orthorhombic ordered Al0.5Ga3.5ZnCo4 (Cmmm, orthorhombic) by ML-r²SCAN => resistivity ρ at 300 K 8.3 uOhm cm
hexagonal Ga3N3NbSbTi11 (P-62m, hexagonal) by ML-GGA-PBEsol => resistivity ρ at 300 K 64 uOhm cm
rhombohedral Ho4S3 (R-3m, rhombohedral) by ML-r²SCAN => resistivity ρ at 300 K 56 uOhm cm
cubic Au17Cs7In7Y (Fm-3m, cubic) by ML-r²SCAN => resistivity ρ at 300 K 82 uOhm cm
monoclinic La3Pt2Si4 (C2/m, monoclinic) by ML-r²SCAN => resistivity ρ at 300 K 66 uOhm cm
cubic Li2PmTl (Fm-3m, cubic) by ML-r²SCAN => resistivity ρ at 300 K 47 uOhm cm
antifluorite diiridium phosphide by ML-PBEsol+SOC => resistivity ρ at 300 K 4.49 uOhm cm
orthorhombic Ir2SnY (Imm2, orthorhombic) by ML-r²SCAN => resistivity ρ at 300 K 30.9 uOhm cm
monoclinic Al21Nb14Si10Y10 (P21, monoclinic) by ML-GGA-PBEsol => resistivity ρ at 300 K 99 uOhm cm
tetragonal Al3Ge3Nb2Ni2Zr2 (P4/nmm, tetragonal) by ML-r²SCAN => resistivity ρ at 300 K 38.1 uOhm cm
BaPtSi (P213) by ML-r²SCAN => resistivity ρ at 300 K 33.8 uOhm cm
SrCaYHfSb4 (Pm) by ML-r²SCAN => resistivity ρ at 300 K 45.0 uOhm cm
rhombohedral C3SbTi4 (R-3m, rhombohedral) by ML-r²SCAN => resistivity ρ at 300 K 28.0 uOhm cm
monoclinic In6Se5 (C2/m, monoclinic) by ML-r²SCAN => resistivity ρ at 300 K 101 uOhm cm
hexagonal PbPdSc (P-62m, hexagonal) by ML-PBEsol+SOC => resistivity ρ at 300 K 56 uOhm cm
orthorhombic Ba4InPd3 (Pmm2, orthorhombic) by ML-r²SCAN => resistivity ρ at 300 K 60 uOhm cm
hexagonal GaNi2Pu (P63/mmc, hexagonal) by ML-r²SCAN => resistivity ρ at 300 K 55 uOhm cm
monoclinic In5Mn2Zr4 (P2/m, monoclinic) by ML-PBEsol+SOC => resistivity ρ at 300 K 69 uOhm cm
orthorhombic Ge5Zr2 (Pmmn, orthorhombic) by ML-r²SCAN => resistivity ρ at 300 K 28.8 uOhm cm
rhombohedral Ga9Ni3Y (R32, rhombohedral) by ML-r²SCAN => resistivity ρ at 300 K 18.7 uOhm cm
rhombohedral C2Hf3N2Nb (R-3m, rhombohedral) by ML-r²SCAN => resistivity ρ at 300 K 22.7 uOhm cm
hexagonal Al5Ba5Sn (P-6m2, hexagonal) by ML-PBEsol+SOC => resistivity ρ at 300 K 83 uOhm cm
orthorhombic GeNi4Zn3 (Pmmm, orthorhombic) by ML-r²SCAN => resistivity ρ at 300 K 10.1 uOhm cm
orthorhombic In2LaNi (Cmcm, orthorhombic) by ML-r²SCAN => resistivity ρ at 300 K 53 uOhm cm